formula, symmetry, case, theory, remark, result
ZrGe/InGaP2(001) interface, -, -, ML-r2SCAN with HSE06 band edges, this method failed a lab check, barrier height ΦBn 0.76 eV
orthorhombic Sc2ZrTc, Cmcm, -, ML-PBEsol, -, electrical resistivity at 300 K 69 micro-ohm cm
β-In0.5Ga1.5O3/β-Ga2O3 on β-Ga2O3(001), -, -, an ML model of a dielectric-dependent hybrid with spin–orbit coupling, this method failed a lab check, valence band offset ΔEv (positive if lower in the second layer) 0.11 eV
tetragonal CrPt5As, P4/mmm, -, ML-r2SCAN, -, K0 215 GPa
tetragonal LaIrGa6, P4/mmm, (111) surface plane, ML-r2SCAN, -, WF 4.05 eV
tetragonal Y3Sb2, P4/nmm, (001) surface plane, ML-r2SCAN, -, WF 3.69 eV
a-SiO2/a-HfO2 interface with Mg–W oxide interlayer (cation ratio 75:25), -, -, ML-r2SCAN, a learned potential made the glass; this method failed a lab check; the HfO2 is largely crystalline, Vt shift -0.258 V
amorphous Al52Si46Zr2 oxynitride with 58% N, -, -, ML-r2SCAN+rVV10, a learned potential made the glass, mass density 3.09 g/cc
"amorphous In–W–Se (23 at.% In, 17 at.% W and 60 at.% Se)", -, -, ML-r2SCAN+rVV10, a learned potential made the glass, mass density 6.36 g/cc
zinc-blende BeTe(110)/orthorhombic Ag2SO4(001) interface, -, -, ML-r2SCAN+rVV10, this method failed a lab check, interfacial work of separation 1.01 J m-2
LiSc3S4, Pm-3m, "neutral Sc vacancy, Sc-rich", ML-r2SCAN+rVV10, -, defect formation energy 1.62 eV
"amorphous SiTaON (23.7 at.% Si, 11.7 at.% Ta, 40.7 at.% O and 23.9 at.% N)", -, -, ML-r2SCAN, a learned potential made the glass, formation energy per atom -2.12 eV atom⁻¹